Estimated by a model fitted to DFT

crystal	symmetry	case	method	remark	result
3C-SiC	-	complex of carbon on the silicon site and interstitial cobalt	ML-HSE06	-	binding energy (positive if they attract) (between neutral defects) 0.76 eV
B4 ZnO	-	Al on Zn's site next to interstitial Be	ML-estimated HSE06	shallow levels aren't counted	transition level above valence band (+3/+1) 2.43 eV
monoclinic ZrO2	P2_1/c	vanadium interstitial paired with the nitrogen interstitial	ML-HSE06	-	binding energy of the complex ((N_i-vanadium_i)^{3-} from N_i^{2-} + vanadium_i^{-}, positive means attraction) 0.27 eV
monoclinic HfO2	P21/c	Mn-on-Hf substitution and the C_O substitutional defect side by side	ML-estimated HSE06	-	binding energy with the Fermi level at mid-gap 3.25 eV
wurtzite AlN	P63mc	Si_Al-Cl_i pair	ML-HSE06	shallow levels aren't counted	E(+2/+1) − E_VBM 2.42 eV
wurtzite GaN	P63mc	Mo_Ga-Se_N pair	ML-HSE06	-	binding energy evaluated at the valence band's top -1.64 eV
C	Fd-3m	Cr atom at an interstitial site carrying total charge 0, diamond-cubic	surrogate r2SCAN	-	migration barrier 2.31 eV
HfZrO4	Pc	complex of tungsten at a hafnium site and a vacancy on the oxygen site, an ordered alloy	ML-predicted HSE06	shallow levels aren't counted	+4/+3 level, VBM-referenced 2.84 eV
theta-Al2O3	C2/m	extra Cu atom between lattice sites and a single C atom replacing O on neighbouring sites	surrogate HSE06	-	binding energy for all-neutral constituents 4.15 eV
bulk 2H-WS2	-	mobile interstitial Hf in the +1 charge state	estimated HSE06	-	kinetic barrier to long-range diffusion 1.66 eV
zircon-type HfSiO4	-	Al on Si's site next to interstitial Cl	ML-estimated HSE06	shallow levels aren't counted	E(+1/0) − E_VBM 0.99 eV
diamond cubic Si	Fd-3m	copper interstitial beside silver on the silicon site	surrogate HSE06	shallow levels aren't counted	(+1/0) level measured from the valence band maximum 0.41 eV
c-In2O3	-	Lu on In's site next to a vacancy of O	ML-estimated HSE06	-	association energy for Lu_In(0) + v_O(+2) → Lu_In–v_O(+2) -0.15 eV
zinc-blende GaAs	F-43m	nearest-neighbor pair of W substituting for Ga and substitutional O on the As sublattice	ML-HSE06	shallow levels aren't counted	0/-1 level, VBM-referenced 1.3 eV
rhombohedral LaAlO3	R-3c	Sc_La substitution paired with a Sn_La substitution	estimated HSE06	-	binding energy associated with Sc_La(0) + Sn_La(+1) → Sc_La–Sn_La(+1) 0.13 eV
β-Si3N4	P63/m	O substituting for N with the Zr_Si substitutional defect as its nearest neighbour	ML-HSE06	-	charge-conserving binding energy for O_N(+1) + Zr_Si(0) → O_N–Zr_Si(+1) 0.71 eV